Estimated by a model fitted to DFT

* Fm-3m Co2MnSi(110) on R-3m PtCoO2(01-12): ML-r²SCAN+rVV10 ideal work of separation (W_sep) 2.8 J m⁻²
* Cu2O(110) [Pn-3m] grown on CsAu(110) [Pm-3m]: ML-r²SCAN+rVV10 ideal work of separation (W_sep) 1.5 J m⁻²
* Ca3Ti2O7(100) [Cmc2_1] grown on Sb2Se3(100) [Pnma]: ML-r²SCAN+rVV10 ideal work of separation (W_sep) 0.3 J m⁻²
* AcH2(111) [Fm-3m] grown on In(101) [I4/mmm]: ML-r²SCAN+rVV10 ideal work of separation (W_sep) 1.2 J m⁻²
* Nb3S4(10-10) [P6_3/m] grown on RhSi(110) [P2_13]: ML-r²SCAN+rVV10 ideal work of separation (W_sep) 1.8 J m⁻²
* Pt(100) [Fm-3m] grown on Ba5Nb4O15(0001) [P-3m1]: ML-r²SCAN+rVV10 (remark: this method failed a lab check: work of separation) ideal work of separation (W_sep) 0.7 J m⁻²
* V2B3(111) [Cmcm] grown on Pb(111) [Fm-3m]: ML-r²SCAN+rVV10 ideal work of separation (W_sep) 1.9 J m⁻²
* TaO2(100) [P4_2/mnm] grown on Sr3V2O8(0001) [R-3m]: ML-r²SCAN+rVV10 (remark: this method failed a lab check: work of separation) ideal work of separation (W_sep) 0.7 J m⁻²
* WC(11-20) [P-6m2] grown on ScB2(0001) [P6/mmm]: ML-r²SCAN+rVV10 ideal work of separation (W_sep) 5.3 J m⁻²
* Zr5Te6(10-11) [P-3m1] grown on BaMgF4(010) [Cmc2_1]: ML-r²SCAN+rVV10 (remark: this method failed a lab check: work of separation) ideal work of separation (W_sep) 0.4 J m⁻²
* Mg(0001)/MgF2(101) interface: ML-r²SCAN+rVV10 (remark: this method failed a lab check: a work of adhesion's change between two substrates) separation work 0.5 J m⁻²
* Ba3SnO(110) [Pm-3m] grown on FeP2(001) [Pnnm]: ML-r²SCAN+rVV10 (remark: this method failed a lab check: work of separation) ideal work of separation (W_sep) 1.4 J m⁻²
* I-42m NiSi3P4(102) on Fd-3m Y2Ti2O7(110): ML-r²SCAN+rVV10 ideal work of separation (W_sep) 1.2 J m⁻²
* Nb2Se3(10-1) [P2_1/m] grown on BaS(100) [Fm-3m]: ML-r²SCAN+rVV10 (remark: this method failed a lab check: work of separation) ideal work of separation (W_sep) 0.4 J m⁻²
* Ir(100) [Fm-3m] grown on CuMnAs(001) [P4/nmm]: ML-r²SCAN+rVV10 ideal work of separation (W_sep) 5.4 J m⁻²
* Na(110)/PtCoO2(01−12) interface: ML-r²SCAN+rVV10 (remark: this method has passed no lab check, and failed one on pairs that react) separation work 1.5 J m⁻²
* TaSi2(0001) [P6_422] grown on Y6WO12(10-11) [R-3]: ML-r²SCAN+rVV10 (remark: this method failed a lab check: work of separation) ideal work of separation (W_sep) 1.9 J m⁻²
* Cr2AlC(0001) [P6_3/mmc] grown on Cu3Al(001) [Pmmn]: ML-r²SCAN+rVV10 ideal work of separation (W_sep) 4.3 J m⁻²
* Mo(110) [Im-3m] grown on CoGa3(100) [P4_2/mnm]: ML-r²SCAN+rVV10 ideal work of separation (W_sep) 3.7 J m⁻²
* C2/c LuNbO4(110) on Immm CsS(011): ML-r²SCAN+rVV10 ideal work of separation (W_sep) 1 J m⁻²
* LaCu2(0001) [P6/mmm] grown on ScB2(0001) [P6/mmm]: ML-r²SCAN+rVV10 ideal work of separation (W_sep) 4.1 J m⁻²
* CoAl(100) [Pm-3m] grown on YAg(110) [Pm-3m]: ML-r²SCAN+rVV10 ideal work of separation (W_sep) 3.9 J m⁻²
* I-42d CuInTe2(001) on P42/mnm MgF2(110): ML-r²SCAN+rVV10 ideal work of separation (W_sep) 0.4 J m⁻²
* Cu6Sn5(100) [C2/c] grown on BeS(110) [F-43m]: ML-r²SCAN+rVV10 (remark: this method failed a lab check: work of separation) ideal work of separation (W_sep) 0.6 J m⁻²
* I4/mmm MoSi2(001) on P63/mmc Pm(0001): ML-r²SCAN+rVV10 ideal work of separation (W_sep) 3.4 J m⁻²
* Pm-3m ZrRh3(111) on Pnnm FeP2(010): ML-r²SCAN+rVV10 (remark: this method failed a lab check: work of separation) ideal work of separation (W_sep) 4.5 J m⁻²
* MoSi2(101) [I4/mmm] grown on Ta(100) [Im-3m]: ML-r²SCAN+rVV10 ideal work of separation (W_sep) 5 J m⁻²
* P63/mmc Nb4AlC3(0001) on Pnma LaFeO3(110): ML-r²SCAN+rVV10 (remark: this method failed a lab check: work of separation) ideal work of separation (W_sep) 2.2 J m⁻²
* Pb(110) [Fm-3m] grown on CuGaO2(01-12) [R-3m]: ML-r²SCAN+rVV10 (remark: this method failed a lab check: work of separation) ideal work of separation (W_sep) 0.6 J m⁻²
* Pt(110) [Fm-3m] grown on Sc5Ge3(0001) [P6_3/mcm]: ML-r²SCAN+rVV10 ideal work of separation (W_sep) 5.7 J m⁻²
* NiSi(111) [Pnma] grown on MoC(10-10) [P-6m2]: ML-r²SCAN+rVV10 ideal work of separation (W_sep) 3.8 J m⁻²
* SeO2(100) [P4_2/mbc] grown on Ga2O3(0001) [R-3c]: ML-r²SCAN+rVV10 ideal work of separation (W_sep) 0.5 J m⁻²